Neural-network predictions for known or invented materials

ML-r2SCAN with HSE06 band edges run on SiGe (110)/ZrRu₂ interface (remark: this method failed a lab check) finished: electron barrier height = 0.58 eV
ML-r2SCAN+U run on monoclinic SrGa₂O₄ (strontium gallate) in Cm finished: estimated band gap E_g = 3.53 eV
ML-r2SCAN meta-GGA run on orthorhombic Ta₂VNi₃ in Pmma finished: estimated band gap E_g = 0.00 eV
ML-r2SCAN meta-GGA run on MgGeI6 in R-3 finished: static dielectric constant κ = 13.0
ML-r2SCAN+rVV10 with HSE06 band edges run on Ti (0001) bonded to tetragonal zirconia-structured ZrO₂ (001) finished: electron barrier height = 0.93 eV
ML-HSE06 + SOC run on InSb₀.₁₈₇₅P₀.₈₁₂₅/In₀.₁₂₅Al₀.₈₇₅As₀.₅Sb₀.₅, coherently strained to (001)-oriented InP (remark: this method failed a lab check) finished: valence band step from the second layer to the first layer = -0.03 eV
ML-r2SCAN+rVV10 run on monoclinic Cs₃Bi₂ScS₆ in C2/m finished: hole effective mass m_h* = 1.00 m0
ML-r2SCAN+rVV10 with HSE06 band edges run on Imma Ca3GeO(121) on R-3m CdCN2(11-20), fit 3 finished: valence band step from the substrate to the film = 2.57 eV
ML-r2SCAN+rVV10 run on tetragonal La₄ScSb₅ in I4/mmm finished: estimated band gap E_g = 0.00 eV
ML-HSE06 hybrid DFT run on Ca2Y3MnO8 in P1 finished: estimated band gap E_g = 3.07 eV
ML-r2SCAN meta-GGA run on orthorhombic Ta₂N₃ in Fmmm, neutral nitrogen vacancy, N-rich finished: formation enthalpy = 2.75 eV
ML-HSE06 hybrid DFT run on tetragonal TiWLi₄ZnSn in P4/mmm finished: formation energy = -0.05 eV per atom
ML-r2SCAN+rVV10 run on non-crystalline Hf₂₃.₂Si₅.₂Ta₄.₂O₆₇.₄ (remark: a learned potential made the glass) finished: formation energy per atom = -3.49 eV per atom
ML-r2SCAN+rVV10 run on Fm-3m Ni(110) on Cm InGa3N4(010) [wurtzite (11-20)] (remark: this method failed a lab check) finished: work per unit area to separate the interface into two free surfaces = 2.53 J/m^2
ML-r2SCAN meta-GGA run on Ca4PtSb3 in P4/mmm finished: formation energy = -1.03 eV per atom
ML-r2SCAN meta-GGA run on orthorhombic NaSi₂P₃ in Cmc2₁, temperature: 300 finished: average LTC at 300 K excluding isotope scattering, from r2SCAN Boltzmann transport calculations = 4.9 W/m·K
ML-r2SCAN+rVV10 run on monoclinic SrB₂Se₄ in P2₁/c (remark: without LO-TO splitting) finished: highest phonon wavenumber at q = 0 (without LO–TO splitting) = 682 cm^-1
ML-r2SCAN meta-GGA run on tetragonal K₂LiHf₃N₃O₃ in I4₁md finished: formation energy = -2.22 eV per atom
an ML model of the study of adsorption in HSE06+D4 (starting from r2SCAN's structures) run on tetragonal LaScO₃ (lanthanum scandate) in I4/mcm, (1 0 0) surface finished: OH adsorption energy (HSE06+D4) = 0.84 eV
an ML model of a dielectric-dependent hybrid + SOC run on β-Al₀.₂₅In₀.₂₅Ga₁.₅O₃/β-AlGa₀.₇₅In₀.₂₅O₃, coherently strained to (010)-oriented β-Al₀.₅Ga₁.₅O₃ (remark: this method failed a lab check) finished: valence band step from the second layer to the first layer = 0.11 eV
ML-r2SCAN+U run on Fe8Ni16Ru7SO48 in P2/c finished: incompressibility = 199 GPa
ML-r2SCAN+rVV10 with HSE06 band edges run on V (110) bonded to Nb₂O₅ (110) finished: electron barrier height = 0.21 eV
ML-r2SCAN+rVV10 run on I4/mmm TiAl₃ (112) grown on Fm3̄m Cu (111) (remark: this method failed a lab check) finished: work per unit area to separate the interface into two free surfaces = 3.29 J/m^2
ML-r2SCAN+rVV10 with HSE06 band edges run on Pnma MoO3(100) on I4/mmm K2MgH4(001) finished: valence band step from the substrate to the film = -2.21 eV